Estimated by a model fitted to DFT

* ferroelectric orthorhombic HfO2, Al on Hf's site next to Lu on Hf's site: surrogate HSE06 complex binding energy with E_F at mid-gap -0.04 eV
* silicon, chromium in place of one silicon atom beside a carbon atom occupying a silicon site: surrogate HSE06 binding energy of the pair in charge state 0 0.5 eV